Source of all values: a machine-learned model estimating the named method's output, not calculations or measurements. Some random noise has been added.

For Li at an interstitial site bound to the TeV cluster in Si (remark: all defects neutral), the binding energy of the added interstitial at the surrogate HSE06 level of theory is 1.69 eV.
The predicted relaxed work of adhesion for the Au(001)/β-YF3-type YF3(111) stack with an amount of Cr equivalent to 0.93 ML between the layers (remark: this method failed a lab check: a work of adhesion's change between two substrates), using surrogate r2SCAN+rVV10, is 0.91 J/m2.
Based on surrogate r2SCAN+rVV10, the relaxed film-substrate work of separation for a layer of CuPd(110) on a substrate of PdCoO2(01-12) (delafossite structure) with 7.7 F atoms per square nanometre sandwiched between them (remark: this method has passed no lab check, and failed one on pairs that react) is estimated at 1.6 J/m².
With the surrogate HSE06 functional, the pairing energy (isolated neutral defects minus neutral pair, positive if bound) for the Ni_i defect adjacent to a single Br atom replacing Te in CdTe works out to 0.8 eV.
The entry for one Zr atom adsorbed on the sheet and the As-on-Mo substitution in adjacent positions in the monolayer MoTe2 lattice records the surrogate HSE06 neutral complex binding energy as about 3.11 eV.
The surrogate HSE06 functional places the pairing energy (isolated neutral defects minus neutral pair, positive if bound) for the F_i defect next to Cd on the Ga sublattice in GaN (P63mc) at about 1.1 eV.
The work of separation (relaxed separated slabs minus the joined interface, per unit area, with the impurity on its preferred side) for a film of Ta(110) on tetragonal zirconia-type HfO2(001) with an amount of C equivalent to 0.40 ML at the interface (remark: not checked against measurements), according to surrogate r2SCAN, is about 1.48 J/m2.
Within surrogate r2SCAN, the interfacial segregation energy (energy at the preferred interface site, taking the semiconductor interior as zero) for Se on the Si sublattice at the boundary between Si(001) and a film of Os (remark: an idealized interface) comes to about -2.0 eV.
If surrogate r2SCAN+rVV10 is used for Ag(111)/W2C(101) (ζ-Fe2N structure) with H at 8.2 atoms per nm² between film and substrate (remark: this method has passed no lab check, and failed one on pairs that react), the resulting relaxed film-substrate work of separation is 1.67 J/m2.
In surrogate r2SCAN, the segregation energy per dopant atom associated with an interstitial Zn atom where YGa meets Si(111) (remark: an idealized interface) is about -3.8 eV.
Surrogate r2SCAN puts the interfacial work of separation for the W(110)/molybdenum disilicide-type MoSi2(101) stack with 8.0 atoms/nm² of Al between the layers (remark: not checked against measurements) at 3.0 J/m².
Our surrogate r2SCAN+rVV10 estimate of the work of separation (relaxed, with the impurity staying on whichever surface gives the lower energy) for Au(001) on Fe2P-type Pd2Si(11-21) with H at 2.8 atoms per nm² where the two meet (remark: this method has passed no lab check, and failed one on pairs that react) is 2.2 J/m².
For the neutral-pair binding energy of the Zr-on-Si substitution next to the V_Si defect in 3C-SiC, surrogate HSE06 yields 0.51 eV.
What does surrogate HSE06 give for the association energy (energy released on pairing, with all species neutral) of a pair of adjacent defects in silicon comprising Pd at a site normally held by Si and vanadium substituting for Si? about 2.1 eV.
For the segregation energy per atom (most stable interface position minus a position inside the semiconductor) for substitutional P on the Si site at the buried interface of CuZn (relaxed from COD 9008814)-covered Si(111) (remark: an idealized interface), the surrogate r2SCAN value is -1.16 eV.
The surrogate HSE06 result for the binding energy (separated minus paired, all defects neutral) of the 1NN complex of the Pt-on-Si substitution with Ag substituting for Ge in SiGe, ordered as zinc blende (the real alloy is random) is 0.6 eV.
For reference, the surrogate HSE06 defect-defect binding energy for N occupying one S site directly beside Fe at a site normally held by W in monolayer WS2 (remark: all defects neutral) is about 1.10 eV.
Based on surrogate HSE06, the binding energy (energy released when two neutral defects form a neutral pair) for one H atom in place of a host C atom in the first coordination shell of an extra W atom between lattice sites in diamond is estimated at about 10.6 eV.
